Estimates for ideal, clean interfaces

the tetragonal TaMoN(001)/tetragonal Pt3Ge(211) interface was studied in ML-r2SCAN+rVV10, where its ideal work of separation (W_sep) equals 2.35 J m-2.
the cubic TmAu(100)/cubic PdCu3(100) interface was studied in ML-r2SCAN+rVV10, where its ideal work of separation (W_sep) equals 3.48 J m-2.